Estimated by a model fitted to DFT

Calculations on a film of I4_1/amd YSi2(001) on I4_1/a SrWO4(101) with surrogate r2SCAN+rVV10 (remark: this method failed a lab check: work of separation) yield a work of separation W_sep of 0.54 J m-2.
With surrogate r2SCAN+rVV10, we obtain for a film of Fm-3m ScS(100) on P6/mmm YCu5(10-10) a work of separation W_sep of 1.46 J m-2.
With surrogate r2SCAN+rVV10, we obtain for a film of P6_3/mmc Ta2AlC(0001) on Pm-3m TmMg(100) a work of separation W_sep of 3.39 J m-2.
With surrogate r2SCAN+rVV10, we obtain for a film of F-43m BN(110) on C2/m SrBi2O4(100) a work of separation W_sep of 0.82 J m-2.
With surrogate r2SCAN+rVV10, we obtain for a film of I4/m Ti5Se4(100) on Pm-3m Ni3Ge(110) a work of separation W_sep of 2.03 J m-2.
With surrogate r2SCAN+rVV10, we obtain for a film of Pm-3m FeNi3(111) on Pm-3m CsBr(100) (remark: this method failed a lab check: work of separation) a work of separation W_sep of 0.57 J m-2.
Calculations on a film of Fm-3m ScB12(100) on P6_3/m Nb3Te4(10-10) with surrogate r2SCAN+rVV10 yield a work of separation W_sep of 1.43 J m-2.
Calculations on a film of P6_3/mmc Zr(0001) on P6_3mc BeO(0001)A with surrogate r2SCAN+rVV10 (remark: this method failed a lab check: work of separation) yield a work of separation W_sep of 2.14 J m-2.
With surrogate r2SCAN+rVV10, we obtain for a film of Ccce AuSn4(010) on R-3m PtCoO2(11-20) a work of separation W_sep of 1.91 J m-2.
With surrogate r2SCAN+rVV10, we obtain for a film of P-3m1 Ag2F(01-11) on R-3 Ba2BiSbO6(01-12) (remark: this method failed a lab check: work of separation) a work of separation W_sep of 0.96 J m-2.
Calculations on a film of Pm-3m RbCaF3(110) on Fm-3m CaF2(110) with surrogate r2SCAN+rVV10 yield a work of separation W_sep of 0.78 J m-2.
With surrogate r2SCAN+rVV10, we obtain for a film of F-43m AlSb(110) on Pnma CaTiO3(100) a work of separation W_sep of 0.91 J m-2.